Surrogate-model predictions

{"formula": "wurtzite GaN", "sg": "P63mc", "case": "nearest-neighbor pair of substitutional Sn on the Ga sublattice and Nb at a Ga site", "xc": "ML-estimated HSE06", "binding energy (positive if they attract) (Nb_Ga(+2) + Sn_Ga(+1) → Nb_Ga–Sn_Ga(+3)) [eV]": -0.86}
{"formula": "monoclinic ZrO2", "case": "N at an O site next to an extra, interstitial C atom", "xc": "ML-estimated HSE06", "binding energy (attraction positive) for N_O(-1) + C_i(-2) → N_O–C_i(-3) [eV]": -0.26}
{"formula": "monoclinic HfO2", "sg": "P21/c", "case": "complex of one Si atom in place of a host O atom and N substituting for O at nearest-neighbour separation", "xc": "surrogate HSE06", "association energy for N_O(-1) + Si_O(0) → N_O–Si_O(-1) [eV]": 1.04}
{"formula": "corundum (aluminium oxide)", "case": "complex formed by C on the Al site and the vanadium interstitial", "xc": "ML-predicted HSE06", "E_b (isolated defects minus complex) for C_Al^+ + vanadium_i^+ ⇌ (C_Al–vanadium_i)^2+ [eV]": 2.26}
{"formula": "β-Ga2O3", "case": "Ca in place of one Ga atom paired with interstitial N", "xc": "estimated HSE06", "E_B (neutral) [eV]": 2.34}
{"formula": "SiC", "sg": "P63mc", "case": "chromium migration by the interstitial mechanism, 4H, charge +3", "xc": "ML-HSE06", "migration enthalpy [eV]": 3}
{"formula": "c-Si", "case": "interstitial hydrogen paired with an extra, interstitial manganese atom", "xc": "ML-estimated HSE06", "Fermi-level-dependent binding energy at mid-gap [eV]": 1.55}
{"formula": "α-quartz SiO2", "case": "H atom at an interstitial site beside substitutional Ag on the Si sublattice", "xc": "ML-estimated HSE06", "remark": "shallow levels aren't counted", "energy of the +1/0 transition above the valence band top [eV]": 0.73}
{"formula": "bixbyite In2O3", "case": "1NN complex of the V_In defect with a single Cu interstitial", "xc": "estimated HSE06", "charge-conserving binding energy for v_In(0) + Cu_i(+1) → v_In–Cu_i(+1) [eV]": 2.3}
{"formula": "h-BN", "sg": "P63/mmc", "case": "nearest-neighbour configuration of the K interstitial and C on the B sublattice", "xc": "estimated HSE06", "remark": "shallow levels aren't counted", "transition level above valence band (+2/+1) [eV]": 2.23}
{"formula": "HfZrO4", "sg": "Pc", "case": "Zn_Hf-O_i pair, an ordered alloy", "xc": "ML-estimated HSE06", "defect-pair binding energy for Zn_Hf(-2) + O_i(0) → Zn_Hf–O_i(-2) [eV]": 0.55}
{"formula": "diamond (C)", "case": "complex of substitutional Ag on the C sublattice and a C vacancy", "xc": "surrogate HSE06", "binding energy for Ag_C(-1) + v_C(-1) → Ag_C–v_C(-2) [eV]": 8.49}